Machine-learning estimates, not calculations

{"compound": "RhSi(110) [P2_13]/MgV2O6(001) [C2/m] stack", "method": "estimated r²SCAN+rVV10", "remark": "this method failed a lab check: work of separation", "work of separation [J/m²]": 0.8}
{"compound": "Pm-3m YMg(110) on I4/mmm Gd2BiO2(103)", "method": "estimated r²SCAN+rVV10", "work of separation [J/m²]": 2}
{"compound": "HfO2(100) [P4_2/nmc]/BiVO4(010) [C2/c] stack", "method": "estimated r²SCAN+rVV10", "work of separation [J/m²]": 1.1}
{"compound": "Pm-3m Cu3Au(110) on P63/mmc Hf(10-10)", "method": "estimated r²SCAN+rVV10", "work of separation [J/m²]": 3.9}
{"compound": "Cd(0001) [P6_3/mmc]/ScB12(110) [Fm-3m] stack", "method": "estimated r²SCAN+rVV10", "work of separation [J/m²]": 1.7}
{"compound": "LaMg2(100) [Fd-3m]/LaAsTe(101) [Pnma] stack", "method": "estimated r²SCAN+rVV10", "remark": "this method failed a lab check: work of separation", "work of separation [J/m²]": 1.2}
{"compound": "Na2PtO2(001) [Immm]/MoTe2(0001) [P6_3/mmc] stack", "method": "estimated r²SCAN+rVV10", "work of separation [J/m²]": 0.4}
{"compound": "ZrGe2(010) [Cmcm]/Ge2Sb2Te5(0001) [P-3m1] stack", "method": "estimated r²SCAN+rVV10", "remark": "this method failed a lab check: work of separation", "work of separation [J/m²]": 1.2}
{"compound": "CoPt(100) [P4/mmm]/Ta6S(10-1) [C2/c] stack", "method": "estimated r²SCAN+rVV10", "work of separation [J/m²]": 4.5}
{"compound": "CaAg(001) [Cmcm]/SrGa4(112) [I4/mmm] stack", "method": "estimated r²SCAN+rVV10", "work of separation [J/m²]": 1.5}
{"compound": "film of Sc(0001) on CoSi(001)", "method": "estimated r²SCAN+rVV10", "remark": "this method has passed no lab check, and failed one on pairs that react", "work of separation [J/m²]": 3.9}
{"compound": "P-6m2 NbN(10-10) on P-6m2 ZrTe(10-10)", "method": "estimated r²SCAN+rVV10", "work of separation [J/m²]": 0.4}
{"compound": "Cs2ZrCl6(111) [Fm-3m]/HfO2(111) [Fm-3m] stack", "method": "estimated r²SCAN+rVV10", "work of separation [J/m²]": 0.4}
{"compound": "R-3m MgCN2(01-12) on P-31m CdAs2O6(10-10)", "method": "estimated r²SCAN+rVV10", "work of separation [J/m²]": 0.8}
{"compound": "HoRh(100) [Pm-3m]/Ba4As2O(101) [I4/mmm] stack", "method": "estimated r²SCAN+rVV10", "remark": "this method failed a lab check: work of separation", "work of separation [J/m²]": 1.7}
{"compound": "SrMoO4(101) [I4_1/a]/Cu2CdSiSe4(010) [Pmn2_1] stack", "method": "estimated r²SCAN+rVV10", "work of separation [J/m²]": 0.4}